Estimates, from a fitted model

# ML-estimated linear expansion coefficient [10⁻⁶/K]; ML-estimated enthalpy of formation ΔH_f [eV/atom]; ML-estimated rigidity modulus [GPa]; ML-estimated atomic volume [Å³]
Br15 Cs7 Pd2 | 40.3, -1.39, 5.2, 39
LaCr₀.₅₈Mg₀.₄₂O₃ | 10.1, -3.22, 77, 11.9
Ti5Re3Rh3Pb3 | 9.6, -0.41, 62, 16.8
hexagonal Al1 O4 Si1 Ti6 (space group P6₃/mmc) | 10.8, -2.13, 98, 11.8
Ag1 Cs3 O2 | 25.8, -1.09, 8.3, 29
KEuICl3 | 25.3, -2.19, 8.1, 32
AgRhS₁.₅Se₀.₅ | 9.2, -0.39, 25.2, 18.4
C1 Ge1 Nd1 Ru2 | 8.6, -0.54, 73, 15.9